Machine-learning estimates, not calculations

ML-HSE predicts that the Zr$_{\mathrm{Si}}$–V$_{\mathrm{Si}}$ pair in sinoite (disilicon dinitride oxide) has an E$_{bind}$ (positive means attraction) for Fermi level at the conduction band minimum of -0.23 eV. ML-estimated HSE gives the O$_{\mathrm{Si}}$–Ni$_{\mathrm{i}}$ pair in Si (silicon) an E$_{bind}$ (positive means attraction) for Fermi level in the middle of the gap of 0.85 eV. surrogate HSE gives the S$_{\mathrm{P}}$–Mn$_{\mathrm{i}}$ pair in InP (indium phosphide) an E$_{bind}$ (positive means attraction) for neutral defects of 0.07 eV. estimated HSE predicts that the Zr$_{\mathrm{Ga}}$–Zr$_{\mathrm{Ga}}$ pair in GaSb (gallium antimonide) has an E$_{bind}$ (positive means attraction) for Zr$_{\mathrm{Ga}}^{+1}$ + Zr$_{\mathrm{Ga}}^{+1}$ + e⁻ -> (Zr$_{\mathrm{Ga}}$–Zr$_{\mathrm{Ga}}$)$^{+1}$ of -0.11 eV. ML-HSE predicts that the C$_{\mathrm{Sr}}$–Mg$_{\mathrm{Ti}}$ pair in tetragonal strontium titanate (space group I4/mcm) has an E$_{bind}$ (positive means attraction) for neutral defects of 3.86 eV. ML-estimated HSE gives the As$_{\mathrm{Zn}}$–Be$_{\mathrm{Zn}}$ pair in InGaZnO$_{4}$ (IGZO) (space group P2/m) (an ordered alloy) an E$_{bind}$ (positive means attraction) for As$_{\mathrm{Zn}}^{+1}$ + Be$_{\mathrm{Zn}}^{0}$ -> (As$_{\mathrm{Zn}}$–Be$_{\mathrm{Zn}}$)$^{+1}$ of 0.19 eV. surrogate HSE predicts that the P$_{\mathrm{O}}$–Na$_{\mathrm{i}}$ pair in cubic scandium oxide (space group Ia$\bar{3}$) has an E$_{bind}$ (positive means attraction) for P$_{\mathrm{O}}^{+3}$ + Na$_{\mathrm{i}}^{+1}$ -> (P$_{\mathrm{O}}$–Na$_{\mathrm{i}}$)$^{+4}$ of -0.37 eV. ML-estimated HSE predicts that the Mg$_{\mathrm{Sn}}$–Zr$_{\mathrm{Sn}}$ pair in tetragonal rutile tin dioxide has an E$_{bind}$ (positive means attraction) for Mg$_{\mathrm{Sn}}^{+1}$ + Zr$_{\mathrm{Sn}}^{0}$ -> (Mg$_{\mathrm{Sn}}$–Zr$_{\mathrm{Sn}}$)$^{+1}$ of 0.59 eV.